Properties predicted by machine learning for possibly hypothetical materials (not calculations)

When Al3 Co1 Mo15 Nb10 Sc1 (Fddd, orthorhombic) is calculated with ML-r2SCAN meta-GGA, the shear modulus is 88 GPa.